Estimates, from a fitted model

Columns: ML-estimated energy of formation [eV per atom]; ML-estimated incompressibility [GPa]; ML-estimated average volume per atom [Å³]
iodine(I) fluoride (Cmcm), -0.87 11.9 25
Li2CS3, -0.74 17.8 19.7
LuRe2, -0.27 226 18.1
HfIr, -0.98 213 17.2
CaH2Br2O, -1.74 22.8 18.2
KPd3, -0.05 93 18.4
Co1.87Cu0.13N0.914, -0.02 228 9.7
YbMn5, -0.10 81 15.8
Sr6O, -0.77 15.9 46
LaGa3, -0.59 67 22
Li6Ca6Mn3Si4O23, -2.84 104 11.1
Nd2Se3O12, -1.83 63 14.5
Sb3Te2, -0.09 39.7 31
GdPd2, -0.86 122 18.4
FeBrO4, -0.53 38.2 14.3
Nb5O3, -1.66 239 13.5
Na14MgSO11, -1.81 48.6 13.9
Tm5Te7, -1.53 42.6 32
Ce3HfO8, -3.78 199 13.1
CsS3Cl, -0.75 9.7 31
K2ZnO2, -1.60 48.4 17.8
Sr4CoS5, -2.02 58 24
Au5Ir3, 0.22 232 15.7
Rh16Se7, -0.19 169 15.5
GdSb2 (Pa-3), -0.86 58 27
Ga2GeO5, -2.16 135 11.8
Cs2KYI6, -1.74 11.2 48
dinickel germanide, -0.31 178 11.6
IrIn (Pnma), -0.20 175 16.9
Rb2TiO3, -2.65 47.4 18.7
Ni3As, -0.32 177 11.7
ZnIn2GaAg, -0.08 59 21